Predictions of a model fitted to DFT for known or invented materials (not first-principles results).

WSi2(001) [I4/mmm] on PbZrO3(001) [Pbam] by ML-r2SCAN+rVV10 with HSE06 band edges (remark: this method failed a lab check) => p-type SBH 3.08 eV
BaCu2SiSe3S (space group P1) by ML-r2SCAN+rVV10 => average phonon frequency 170 cm-1
MoSn2Co5Ga8In5 (space group P-6m2) by ML-r²SCAN => transverse elastic wave velocity v_t 2.30 km s⁻¹
V4FeMnO12 (space group C2/c) by ML-r2SCAN+U => C44 28.1 GPa